Machine-learning estimates for possibly hypothetical materials (not simulated directly):

The hydrogen interstitial ($\mathrm{H_{i}}$) in Sr$_7$CdO$_8$ (Fm$\bar{3}$m) was studied in ML-r²SCAN with HSE06 band edges (remark: further charges may be stable), where its (+1/0) level relative to the valence band maximum equals 3.6 eV. Within ML-DFT (r2SCAN), CsBr$_2$F$_{11}$ (Pm) is found to have an electron effective mass of 8 m_0.